Estimates, from a fitted model

For each compound: ML-estimated Young's modulus [GPa]; ML-estimated melting temperature [K]
Ni₄Sb₄.₄₇Sn₇.₅₃, 103 904
Zr₀.₃₉Ti₀.₆₁, 97 1711
Hf₃Si₀.₁₆Ge₀.₈₄C₂, 299 2842
YbB₂N₂, 226 2065
Au₄FeY, 111 1369
RuIn₀.₃₉₄Ga₁.₅₇₆, 214 1486
WNbCe, 87 1675
Fe₃.₀₂Co₀.₀₆NiAs₀.₁P₁.₈₂, 221 1342